ML-r2SCAN predicts that W2Ge (space group I4/mcm) has a formation energy of 0.19 eV per atom.